GaHg₇CaP₁₅ (C2/m, #12) was studied in ML-r2SCAN+rVV10, where its heat of formation equals -0.08 eV atom⁻¹. a (100)-oriented RuS₂ surface (Pa-3, #205) was studied in ML-r2SCAN+rVV10, where its ionization potential equals 5.16 eV. Within ML-r²SCAN, Pd3P on 3C-SiC(001) is found to have an interfacial energy σ of 0.96 J/m2. the NbNi₃/c-BN (110) contact was studied in ML-r²SCAN, where its interfacial energy σ equals 3.79 J/m2. Within ML-r²SCAN, the V(Zn)⁰ defect in ZnNi₂Gd₂ (Immm, #71) (Zn-rich chemical potentials) is found to have an E_form of 1.62 eV. non-crystalline 81SiO₂-11.3Al₂O₃-7.7In₂O₃ (mol%) was studied in ML-r2SCAN+rVV10 (remark: a learned potential made the glass), where its density (d) equals 2.88 g cm⁻³. Ag2BeGeTe4 (I-4) was studied in ML-r2SCAN, quasi-harmonic to first order, where its r2SCAN-calculated average linear thermal expansivity at T = 300 K equals 8.6 ×10⁻⁶ K⁻¹. HoRh (110) [Pm-3m] on Ni₃S₂ (10-11) [R32] was studied in ML-r2SCAN+rVV10 (remark: this method failed a lab check), where its work of separation (WoS) equals 2.46 J/m2. Within ML-r²SCAN, GaZn₄MgLa₁₀ (R32, #155) is found to have an estimated E_gap of 0.00 eV. Within ML-r²SCAN, La₆AsP₃I₂Cl (P4mm, #99) is found to have an elastic shear modulus of 28.5 GPa. NaBiTeSe (I212121) was studied in ML-r²SCAN, where its ε∞ equals 12.6. C₉H₁₈Cl₄N₃O₂V₃ (P-1, #2) was studied in ML-HSE06, where its estimated E_gap equals 3.34 eV. the AlₓGa₁₋ₓAs (x = 0.125)–InₓGa₁₋ₓAs (x = 0.75) heterointerface on GaP(001) was studied in ML-HSE06+SOC (remark: this method failed a lab check), where its valence band step from In₀.₇₅Ga₀.₂₅As to Al₀.₁₂₅Ga₀.₈₇₅As equals -0.34 eV. Within ML-r2SCAN+rVV10, TiTc (100) [Pm-3m] on RbDyS₂ (10-11) [R-3m] (remark: this method failed a lab check) is found to have a work of separation (WoS) of 1.19 J/m2. BaWO₄ (101) [I4₁/a] on CdSe (110) [F-43m] was studied in ML-r2SCAN+rVV10 with HSE06 band edges, where its valence band step from CdSe to BaWO₄ equals -2.04 eV. Interstitial S in Ga4GeS7 (Pc) (in the growth that favours it most) was studied in ML-r2SCAN with HSE06 band edges (remark: further charges may be stable), where its defect formation energy at mid-gap equals 1.62 eV. Ti₃Ni₂O₈ (P31c, #159) was studied in ML-r2SCANh, where its ε∞ equals 5.14. the TaIr/InP (100) contact was studied in ML-r²SCAN, where its interfacial energy σ equals 0.81 J/m2. Within ML-r²SCAN, HfNa₃O (Pm-3m, #221) is found to have an estimated E_gap of 0.00 eV. Within ML-r²SCAN, RhCuRb₂K₂O₅ (C2/m, #12) (temperature: 300 K) is found to have a phonon thermal conductivity of the isotopically pure crystal of 1.62 W/(m·K). Within ML-r²SCAN, Ga₂Nb₉Ti₉N (Fd-3m, #227) is found to have a heat of formation of -0.26 eV atom⁻¹. W₂Y₃SbO₁₂ (P2, #3) was studied in ML-r2SCANh (remark: without LO-TO splitting), where its maximum zone-center phonon frequency (no LO-TO splitting) equals 876 cm⁻¹. Within ML-HSE06+SOC, the ZnTe–InₓGa₁₋ₓAs (x = 0.375) heterointerface on GaSb(001) (remark: this method failed a lab check) is found to have a conduction band step from ZnTe to In₀.₃₇₅Ga₀.₆₂₅As of -1.46 eV. Within an ML model of a dielectric-dependent hybrid+SOC, the KNbₓSb₁₋ₓO₃ (x = 0.5)–SrHfO₃ heterointerface on Sr₀.₅Ca₀.₅HfO₃(001) (remark: this method failed a lab check) is found to have a conduction band step from KNb₀.₅Sb₀.₅O₃ to SrHfO₃ of 2.09 eV.